Surrogate-model predictions

film of Bi(01-12) on Li3Sb(100) by estimated r2SCAN+rVV10 (remark: this method failed a lab check: work of separation) => work of separation 0.8 J/m²
film of Ba2Nb5O9(001) on AuI(001) by estimated r2SCAN+rVV10 (remark: this method failed a lab check: work of separation) => work of separation 0.8 J/m²
film of ZrTe3(001) on KLaO2(0001) by estimated r2SCAN+rVV10 (remark: this method failed a lab check: work of separation) => work of separation 0.4 J/m²
film of NiB(110) on AlInP2(001) [zincblende (100)] by estimated r2SCAN+rVV10 (remark: this method failed a lab check: work of separation) => work of separation 1.9 J/m²
film of TiTc(111) on ZrS2(0001) by estimated r2SCAN+rVV10 (remark: this method failed a lab check: work of separation) => work of separation 2.1 J/m²
F-43m TmNiSb(110) on Fm-3m GeTe(100) by estimated r2SCAN+rVV10 => work of separation 1.4 J/m²
film of BaS(100) on SiC(100) [F-43m] by estimated r2SCAN+rVV10 => work of separation 2 J/m²
film of monoclinic MoO2(010) on Ba3MgNb2O9(0001) by estimated r2SCAN+rVV10 (remark: this method failed a lab check: work of separation) => work of separation 1.2 J/m²